Crystal	Symmetry	Method	Mean sound speed [km/s]
Al8PdSc2	P4/mmm, tetragonal	ML-DFT (r2SCAN)	4.83
La2AuAgSb4	P-4m2	ML-r²SCAN+rVV10	2.13
MgC4N2H4Cl2	C2/m, monoclinic	ML-r²SCAN+rVV10	2.82
GaCsH3BP2O10	C2/c, monoclinic	ML-DFT (r2SCAN)	3.32
NiCr3Rh4	P4/mmm, tetragonal	ML-DFT (r2SCAN)	3.68
sulfur trioxide	Pc, monoclinic	ML-r²SCAN+rVV10	2.16
GaZn2CuBa	P42mc, tetragonal	ML-DFT (r2SCAN)	1.86
V7Zn8BiF24	P31m	ML-r²SCAN+U	2.59
RhEuSr2O6	Fm-3m, cubic	ML-DFT (r2SCAN)	3.29
Sc3GeO	Pm-3m	ML-DFT (r2SCAN)	3.75
La4Ge3	I-43d, cubic	ML-DFT (r2SCAN)	2.48
GaAu4Ti	Cmmm, orthorhombic	ML-DFT (r2SCAN)	1.76